Ba2Ca(LaO3)2 in C2/m, N_O | ML-r2SCAN with HSE06 band edges (remark: further charges may be stable) | acceptor level (0/1-) above E_v: 2.26 eV
Ba2SiO4 in Fddd, S_Ba | ML-HSE06 (remark: further charges may be stable) | acceptor level (0/1-) above E_v: 2.62 eV
Eu2OS in I-42d, C_O | ML-r2SCAN with HSE06 band edges (remark: further charges may be stable) | acceptor level (0/1-) above E_v: 0.90 eV
LiCuO in I4/mmm, H_i | ML-DD-RSH-CAM (remark: further charges may be stable) | acceptor level (0/1-) above E_v: 2.26 eV
HgBa3Se4 in Pmn21, Ag_Se | ML-r2SCAN+rVV10 with HSE06 band edges (remark: further charges may be stable) | acceptor level (0/1-) above E_v: 1.71 eV
In(NO3)3 in Cc, Mg_In | ML-r2SCAN with HSE06 band edges (remark: further charges may be stable) | acceptor level (0/1-) above E_v: 1.76 eV
cubic ZrOS, Ga_Zr | ML-r2SCAN with HSE06 band edges (remark: further charges may be stable) | acceptor level (0/1-) above E_v: 0.61 eV
ZrV2O7 in Pa-3, Zr vacancy | ML-r2SCAN with HSE06 band edges (remark: further charges may be stable) | acceptor level (0/1-) above E_v: 1.67 eV
kesterite-type Cu2MgSnSe4, Cr_Sn | ML-r2SCAN with HSE06 band edges (remark: further charges may be stable) | acceptor level (0/1-) above E_v: 0.82 eV
HgBeTe2 in I-42d, Ag on Hg's site | ML-r2SCAN+rVV10 with HSE06 band edges (remark: further charges may be stable) | acceptor level (0/1-) above E_v: 0.05 eV
ZnCN2 in I-42d, Cr_Zn | ML-r2SCAN with HSE06 band edges (remark: further charges may be stable) | acceptor level (0/1-) above E_v: 3.91 eV
Ba4In2Te2Se5 in P4/mbm, Zn_In | ML-r2SCAN+rVV10 with HSE06 band edges (remark: further charges may be stable) | acceptor level (0/1-) above E_v: 0.41 eV